Estimates from a network trained on simulations for materials that may not exist.

1. Li₆Hf₃ZrSb₂O₁₆ (C2/c), Li–Sb antisite pair, charge: 0: ML-r²SCAN energy cost of swapping two nearby atoms 2.22 eV
2. C₃H₃Cu₃I₃N₃ (Pnma): ML-r2SCAN+rVV10 average electron effective mass 3.0 mₑ
3. Li(110) contact on Ba₃V₂O₈(0001): ML-r2SCAN+rVV10 with HSE06 band edges (remark: this method failed a lab check) electron injection barrier 0.45 eV
4. YCrF6 (Fm-3m): ML-r2SCAN+U heat of formation -3.74 eV atom⁻¹
5. Mo(110) on LiNbO3(11−20) (lithium niobate structure): ML-r2SCAN+rVV10 with HSE06 band edges electron injection barrier 0.87 eV
6. Mn3Al2HgSe2S5 (C2): ML-r2SCAN+rVV10 estimated band gap 1.94 eV
7. CdSn₂O₂BrCl (Cm): ML-HSE estimated band gap 2.81 eV
8. β-Al₀.₇₅In₀.₅Ga₀.₇₅O₃/β-(InₓGa₁₋ₓ)₂O₃ (x = 0.125) heterojunction, coherently strained to (001)-oriented β-Al₁.₂₅Ga₀.₇₅O₃: an ML model of a dielectric-dependent hybrid + spin-orbit coupling (remark: this method failed a lab check) valence band offset (first layer relative to the second layer) 0.13 eV